| Compound | Theory | Remark | Young's modulus [GPa] |
|---|---|---|---|
| melt-quenched amorphous Mo85Ti12N3 | ML-r2SCAN | a learned potential made the glass; the modulus is about 15% above a fully relaxed glass's | 158 |
| melt-quenched amorphous WO3-GeO2-Bi2O3 (molar ratio 81.5:12.7:5.8) | ML-r2SCAN+rVV10 | a learned potential made the glass | 37.7 |
| amorphous As25Se75 | ML-r2SCAN+rVV10 | a learned potential made the glass | 13.3 |
| melt-quenched amorphous Se47S47In6 | ML-r2SCAN+rVV10 | a learned potential made the glass | 12.5 |
| melt-quenched amorphous Al2O3-SrO-Ta2O5 (molar ratio 45:45:10.1) | ML-r2SCAN+rVV10 | a learned potential made the glass | 90 |
| melt-quenched amorphous Al2O3-Ta2O5-La2O3 (molar ratio 81:13:6) | ML-r2SCAN+rVV10 | a learned potential made the glass | 141 |
| amorphous Hf56Si19Al17In8 oxide | ML-r2SCAN+rVV10 | a learned potential made the glass | 127 |
| amorphous Si74B20Hf6 oxynitride with 6% N | ML-r2SCAN+rVV10 | a learned potential made the glass | 64 |
| a-Cu49B32Ni19 | ML-r2SCAN | a learned potential made the glass; the modulus is about 15% above a fully relaxed glass's | 130 |
| melt-quenched amorphous Si0.9H0.1 (2.427 g/cm3) | ML-r2SCAN+rVV10 | a learned potential made the glass | 117 |
| melt-quenched amorphous HfO2-Ta2O5 (molar ratio 94.7:5.3) | ML-r2SCAN+rVV10 | a learned potential made the glass | 147 |
| melt-quenched amorphous Hf0.78Si0.22O1.53N0.31 | ML-r2SCAN+rVV10 | a learned potential made the glass | 140 |
| melt-quenched amorphous Zr93H7 (2.649 g/cm3) | ML-r2SCAN+rVV10 | a learned potential made the glass | 88 |
| amorphous Hf72Y20Ti8 oxide | ML-r2SCAN+rVV10 | a learned potential made the glass | 141 |
| melt-quenched amorphous Al2O3-B2O3-La2O3 (molar ratio 60:29:11) | ML-r2SCAN+rVV10 | a learned potential made the glass | 104 |
| amorphous As87B13 oxynitride with 65% N | ML-r2SCAN+rVV10 | a learned potential made the glass | 74 |
| melt-quenched amorphous Se48S19Ge18Si15 | ML-r2SCAN+rVV10 | a learned potential made the glass | 14.3 |
| amorphous Si52Al38P10 oxide | ML-r2SCAN+rVV10 | a learned potential made the glass | 77 |
| melt-quenched amorphous As39Te37Se17Sb7 | ML-r2SCAN+rVV10 | a learned potential made the glass | 19.0 |
| melt-quenched amorphous MgO-Ga2O3-Al2O3-ZnO (molar ratio 54.2:16.8:12.3:16.8) | ML-r2SCAN+rVV10 | a learned potential made the glass | 117 |
| amorphous Sn43Al30Ag27 oxide | ML-r2SCAN+rVV10 | a learned potential made the glass | 111 |
| amorphous Sc10Se67Te23 | ML-r2SCAN+rVV10 | a learned potential made the glass | 17.8 |
| amorphous Te68Co32 oxide | ML-r2SCAN+rVV10 | a learned potential made the glass | 49.5 |
| amorphous La86Hf10Zr4 oxide | ML-r2SCAN+rVV10 | a learned potential made the glass | 84 |